Compound, Method, Result
"Fm-3m ZrO2(110) on Pnnm RuSb2(110), fit 2", ML-r2SCAN+rVV10 with HSE06 band edges, VBO (ZrO2 relative to RuSb2) -2.93 eV
Fm-3m PbTe(110) on P42/mnm MgSb2O6(100), ML-r2SCAN+rVV10 with HSE06 band edges, VBO (PbTe relative to MgSb2O6) 3.17 eV